{"formula": "melt-quenched amorphous Si0.56La0.23Al0.21O1.5N0.19", "xc": "an ML model of a learned potential", "specific mass [g cm⁻³]": 3.54}
{"formula": "cubic Cs2ZrBr6", "sg": "#225", "xc": "ML-r²SCAN+rVV10", "shear modulus [GPa]": 8.3}
{"formula": "Bi4TeSeO4", "sg": "Pnnm", "xc": "ML-DFT (r2SCAN)", "high-frequency dielectric constant": 11.1}
{"formula": "ZrO2 with a crystalline PdZn metal gate", "xc": "ML-DFT (r2SCAN)", "remark": "a learned potential made the glass", "ideal work of separation with unrelaxed surfaces [J/m^2]": 0.95}
{"formula": "tetragonal LaRuIr3", "sg": "#119", "xc": "ML-hybrid DFT (HSE06)", "predicted VBM–CBM gap [eV]": 0.00}
{"formula": "Zn0.3125Cd0.6875Se–Cd0.1875Mg0.8125Se heterointerface on a (001) Zn0.125Mg0.875Se substrate", "xc": "ML-HSE06 with spin–orbit coupling", "remark": "this method failed a lab check", "valence band offset (first layer relative to the second layer) [eV]": 0.66}
{"formula": "Ca2In4As3P", "sg": "P3m1", "case": "at 300 K", "xc": "ML-DFT (r2SCAN)", "lattice thermal conductivity without isotope scattering [W m⁻¹ K⁻¹]": 3.5}
{"formula": "filled skutterudite LaRu4P12", "xc": "ML-DFT (r2SCAN)", "remark": "without LO-TO splitting", "highest optical phonon frequency at Γ [cm⁻¹]": 419}
{"formula": "rhombohedral ordered Ba1.5Sr1.5CrBi3O9", "sg": "#148", "xc": "ML-r²SCAN+U and HSE06", "ε(0)": 25.4}
{"formula": "trigonal Rb3CaZnP4", "sg": "#143", "xc": "ML-DFT (r2SCAN)", "Tr(κL)/3 of the isotopically pure material at 300 K (BTE, r2SCAN functional) [W m⁻¹ K⁻¹]": 0.97}
{"formula": "W(110)/NbN(001)", "xc": "ML-r²SCAN+rVV10", "remark": "this method failed a lab check", "ideal work of separation (W_sep) [J/m^2]": 3.49}
{"formula": "HfS", "sg": "P4/nmm", "xc": "ML-DFT (r2SCAN)", "formation energy [eV/atom]": -1.46}